These calculated values have been blurred a little, so none is exact

approximate HSE gives interstitial Fe diffusion in wurtzite ZnO (+2 charge state, unpaired electrons: 4) a 2D migration barrier in the (0 0 1) plane of 0.7 eV.
approximate HSE gives the Be–vacancy pair moving on the Y sublattice in bixbyite Y₂O₃ (-4 charge state) (remark: The guest and the vacancy have formal charges of one sign, so they may repel, and be kept together only by the definition) a migration barrier for 3D percolation of 1.82 eV.
approximate HSE gives interstitial Si diffusion in θ-Al₂O₃ (neutral) a migration energy (E_m) parallel to [0 1 0] of 0.49 eV.
approximate r²SCAN gives interstitial Sn diffusion in zircon-type HfSiO₄ (+4 charge state) a migration energy (E_m) parallel to [0 0 1] of 2 eV.
approximate r²SCAN gives interstitial S diffusion in β-Ga₂O₃ (neutral) a migration energy (E_m) parallel to [0 1 0] of 0.57 eV.
approximate r²SCAN gives In migration by the vacancy mechanism in GaSb in F-43m (zinc-blende, on Ga's site, paired with a vacancy of Ga, charge -3) a migration barrier for 3D percolation of 1.52 eV.
approximate r²SCAN gives F migration by the interstitial mechanism in HfZrO4 in Pc (ordered ferroelectric, charge -1) a migration energy (E_m) parallel to [0 0 1] of 0.8 eV.
approximate r²SCAN predicts that interstitial Ru diffusion in wurtzite BeO (+1 charge state, unpaired electrons: 1) has a 2D migration barrier in the (0 0 1) plane of 0.98 eV.
approximate r²SCAN predicts that the W–vacancy pair moving on the Ni sublattice in orthorhombic NiSi has a migration energy (E_m) parallel to [0 1 0] of 2.46 eV.
approximate r²SCAN gives the As–vacancy pair moving on the N sublattice in zinc-blende BN (+1 charge state) a migration barrier for 3D percolation of 7.15 eV.
approximate r²SCAN predicts that interstitial H diffusion in rhombohedral AlLaO₃ (+1 charge state) has a migration barrier for 3D percolation of 0.03 eV.
approximate r²SCAN gives the Cl–vacancy pair moving on the S sublattice in bulk 2H-WS₂ (+1 charge state) (remark: At the highest saddle the closed shell isn't the lowest electronic state) an energy barrier for migration in at least the [1 0 0] direction of 3.13 eV.